Surrogate-model predictions

| compound | theory | remark | work of separation [J/m²] |
|---|---|---|---|
| orthorhombic SrSn(010)/orthorhombic Li2PdO2(011) interface | surrogate r2SCAN+rVV10 | this method failed a lab check: work of separation | 1.13 |
| rhombohedral Ba3As2O8(01-12)/hexagonal SrP(10-10) interface | surrogate r2SCAN+rVV10 | - | 1.2 |